Estimates for ideal, clean interfaces

- NiAl(110) on W2C(111) (ζ-Fe2N structure): surrogate r2SCAN+rVV10 (remark: this method has passed no lab check, and failed one on pairs that react) interface separation energy 3.09 J m-2
- Fm-3m Co2MnGa(110) on I41/amd Sn(110): surrogate r2SCAN+rVV10 work of separation per unit area 2.31 J m-2
- NbRu(101)/cubic TaN(100): surrogate r2SCAN+rVV10 work of separation per unit area 4.06 J m-2
- Pm-3m TmMg(100) on Fm-3m ThGe(100): surrogate r2SCAN+rVV10 work of separation per unit area 2.13 J m-2